Neural-network predictions for real and hypothetical materials (not simulated directly).

Pt4Mg in I4/m; ML-DFT (r2SCAN); elastic modulus c66 92.5 GPa
ordered Sr0.2Ca0.8Ag in P4/mmm; ML-DFT (r2SCAN); elastic modulus c66 17.5 GPa
CaLaTeRhSe3 in P1; ML-DFT (r2SCAN); elastic modulus c66 26.1 GPa
SrLa2B2O7 in I4/mmm; ML-DFT (r2SCAN); elastic modulus c66 76.0 GPa
C16H26Cu2Cl4O12 in P-1; ML-r²SCAN+rVV10; elastic modulus c66 6.6 GPa
Sc3In2Mn2 in C2/m; ML-DFT (r2SCAN); elastic modulus c66 55.8 GPa
AlPSe2S2 in P1; ML-r²SCAN+rVV10; elastic modulus c66 16.9 GPa
MgCuIn2 in P4/mmm; ML-DFT (r2SCAN); elastic modulus c66 19.8 GPa
Y5W4Al in P4/mmm; ML-DFT (r2SCAN); elastic modulus c66 47.8 GPa
PoTeSe in P21/m; ML-DFT (r2SCAN); elastic modulus c66 16.3 GPa
Ti2FIn in P4/mmm; ML-DFT (r2SCAN); elastic modulus c66 58.9 GPa
AcAlBiSbPt in Pmma; ML-DFT (r2SCAN); elastic modulus c66 34.6 GPa
YPd2GeSi in P4/nmm; ML-DFT (r2SCAN); elastic modulus c66 33.6 GPa
Zr2GeIr3Si4 in P1; ML-DFT (r2SCAN); elastic modulus c66 76.8 GPa
AsCoGe in Pnma; ML-DFT (r2SCAN); elastic modulus c66 100.2 GPa
Zr4AgRh in P4/mmm; ML-DFT (r2SCAN); elastic modulus c66 41.7 GPa